ML estimates.

Q: What does ML-r2SCAN+rVV10 give for monolayer InSe on NbN(100)?
A: The unrelaxed work of separation is 1.5 J/m².

Q: What does ML-r2SCAN+rVV10 give for single-layer WSSe (Se side down) in contact with Nb$_{2}$CS$_{2}$?
A: The unrelaxed work of separation is 0.4 J/m².

Q: What does ML-r2SCAN+rVV10 give for monolayer ZrSe3 on Cd(10-10)?
A: The unrelaxed work of separation is 0.7 J/m².

Q: What does ML-r2SCAN+rVV10 give for single-layer lead iodide in contact with zinc(10-10)?
A: The unrelaxed work of separation is 0.3 J/m².

Task: estimate the ML-r2SCAN+rVV10 result for single-layer WSSe (S side down) in contact with rhodium(100).
Answer: unrelaxed work of separation 1.6 J/m²

Q: What does ML-r2SCAN+rVV10 give for single-layer gallium telluride in contact with cobalt(0001)?
A: The unrelaxed work of separation is 1.0 J/m².

Task: estimate the ML-r2SCAN+rVV10 result for monolayer BiOCl on VSe2.
Answer: unrelaxed work of separation 0.2 J/m²

Task: estimate the ML-r2SCAN+rVV10 result for single-layer bismuth oxyiodide in contact with iron(100).
Answer: unrelaxed work of separation 0.7 J/m²

Task: estimate the ML-r2SCAN+rVV10 result for single-layer WSi$_{2}$N$_{4}$ in contact with Ti$_{3}$C$_{2}$Cl$_{2}$.
Answer: unrelaxed work of separation 0.3 J/m²

Task: estimate the ML-r2SCAN+rVV10 result for single-layer gallium telluride in contact with niobium carbide (100).
Answer: unrelaxed work of separation 0.5 J/m²

Q: What does ML-r2SCAN+rVV10 give for single-layer platinum diselenide in contact with AuIn$_{2}$(111)?
A: The unrelaxed work of separation is 0.6 J/m².

Task: estimate the ML-r2SCAN+rVV10 result for monolayer SnSe2 on Pd(110).
Answer: unrelaxed work of separation 2.3 J/m²

Task: estimate the ML-r2SCAN+rVV10 result for single-layer bismuth oxychloride in contact with gold(100).
Answer: unrelaxed work of separation 0.4 J/m²

Q: What does ML-r2SCAN+rVV10 give for single-layer bismuth telluride in contact with molybdenum(110)?
A: The unrelaxed work of separation is 3.1 J/m².

Task: estimate the ML-r2SCAN+rVV10 result for single-layer bismuth oxychloride in contact with tungsten disilicide (110).
Answer: unrelaxed work of separation 0.5 J/m²

Task: estimate the ML-r2SCAN+rVV10 result for monolayer MoS2 on VN(100).
Answer: unrelaxed work of separation 0.7 J/m²

Q: What does ML-r2SCAN+rVV10 give for single-layer bismuth oxybromide in contact with iridium(110)?
A: The unrelaxed work of separation is 0.8 J/m².

Q: What does ML-r2SCAN+rVV10 give for single-layer palladium diselenide in contact with silver(110)?
A: The unrelaxed work of separation is 1.0 J/m².

Task: estimate the ML-r2SCAN+rVV10 result for single-layer arsenene in contact with hafnium ditelluride.
Answer: unrelaxed work of separation 0.2 J/m²

Q: What does ML-r2SCAN+rVV10 give for single-layer hafnium diselenide in contact with molybdenum(111)?
A: The unrelaxed work of separation is 1.7 J/m².

Q: What does ML-r2SCAN+rVV10 give for single-layer tin monosulfide in contact with cobalt disilicide (111)?
A: The unrelaxed work of separation is 0.8 J/m².

Q: What does ML-r2SCAN+rVV10 give for single-layer tungsten diselenide in contact with copper(110)?
A: The unrelaxed work of separation is 0.9 J/m².

Q: What does ML-r2SCAN+rVV10 give for monolayer MoSi2N4 on Os(10-10)?
A: The unrelaxed work of separation is 0.5 J/m².

Task: estimate the ML-r2SCAN+rVV10 result for single-layer molybdenum diselenide in contact with zirconium ditelluride.
Answer: unrelaxed work of separation 0.3 J/m²